Estimates, from a fitted model

For each compound: ML-estimated refractive index n; ML-estimated band gap [eV]; ML-estimated thermal conductivity [W/(m K)]; ML-estimated melting point [kelvin]; ML-estimated average volume per atom [Å³]
BaZrIr$_3$O$_9$ is 2.2, 0.48, 3.93, 1805, 12.90
KSbO2 is 1.9, 2.88, 2.01, 939, 19.14
Na2Mn2Se3O12 is 1.7, 3.04, 2.01, 955, 13.35
K$_6$Se$_2$ClO$_8$F is 1.5, 5.32, 0.98, 971, 19.08
Ga$_2$TiO$_5$ is 2.1, 3.60, 4.86, 1767, 11.02
KC$_2$N$_2$F is 1.5, 5.22, 1.78, 390, 16.55
Cu0.28Ag0.72I is 2.2, 2.86, 0.301, 725, 32.4
Sr3Fe4O9 is 2.2, 2.09, 5.1, 1789, 13.22
CaGe2(BO4)2 is 1.7, 5.56, 3.71, 1479, 10.99
orthorhombic Cs$_2$FeCl$_4$ (Pnma) is 1.6, 3.18, 0.71, 799, 32.1
monoclinic KGd(SO$_4$)$_2$ (C2/c) is 1.6, 6.71, 2.73, 1107, 13.03
P$_2$H$_4$Fe$_{12}$S$_4$Br$_2$O$_2$ is 2.6, 1.19, 1.96, 1037, 14.11
CaFe$_{0.12}$O$_4$SiZn$_{0.88}$ is 1.7, 4.46, 2.48, 1671, 12.86
CoAgBr3 is 2.1, 2.68, 0.69, 655, 25.5
Sr$_2$K$_2$S$_3$O$_{12}$ is 1.6, 7.57, 1.36, 1142, 14.29
LaCd$_{12}$Se$_3$F$_{21}$ is 1.8, 3.67, 1.38, 1249, 15.45
Mg2GeS4 is 2.2, 3.15, 2.12, 1392, 20.5
Nd$_3$Ni$_3$Ge$_2$NO$_{14}$ is 2.0, 3.08, 2.04, 1627, 12.12
SrCl1.98F0.02 is 1.7, 7.53, 1.96, 1138, 28.0
Zn(AsH$_3$)$_2$Br$_2$ is 1.9, 3.99, 1.56, 419, 17.52
KSm(SO$_4$)$_2$ is 1.6, 7.10, 1.93, 1131, 13.35
KAl(SeO$_4$)$_2$ is 1.6, 5.13, 2.89, 959, 13.96
Mn(HgO)$_2$ is 2.6, 1.52, 2.23, 1009, 16.74
BaTiMoSe5 is 3.1, 0.68, 0.87, 1369, 25.7
Pr$_2$K$_3$Li$_3$F$_{12}$ is 1.5, 9.43, 1.42, 1079, 13.64
Sr$_3$Ga$_2$(OH)$_{12}$ is 1.6, 5.26, 1.49, 918, 9.83
rhombohedral Zn$_{0.97}$Mg$_{0.014}$Fe$_{0.002}$In$_{0.008}$Ca$_{0.006}$CO$_3$ (R$\bar{3}$c) is 1.8, 5.23, 3.35, 1151, 9.48
AgFe$_{0.06}$Co$_{0.94}$O$_{2.06}$ is 2.9, 1.44, 10.1, 1551, 11.08
CoRuH$_4$C$_4$N$_2$O$_4$ is 1.8, 3.18, 2.72, 673, 12.52
V$_2$TiO$_7$ is 2.2, 2.35, 3.94, 1414, 15.24
PtHg$_3$(SeBr$_2$)$_2$ is 2.5, 2.02, 0.443, 725, 28.7
Sr$_3$Ho$_7$CoO$_{15}$ is 2.0, 3.17, 1.78, 2214, 13.88